monoclinic V2O3(SeO3)2 (space group No. 14), manganese incorporated on the vanadium sublattice (Mn_V), in the growth that favours it most by ML-r2SCAN+rVV10 with HSE06 band edges (remark: further charges may be stable) -> formation energy with the Fermi level at midgap 1.83 eV